# Neural-network predictions for possibly hypothetical materials (not calculations)

With ML-r²SCAN, we obtain for Ca4Zn8Se3S9 (space group P-1) an estimated hydrostatic deformation potential of the lowest direct gap (dE/d ln V) of -2.94 eV.

Calculations on RbMnO(SO4)2 (space group P212121) with ML-r²SCAN yield an estimated hydrostatic deformation potential of the lowest direct gap (dE/d ln V) of -0.68 eV.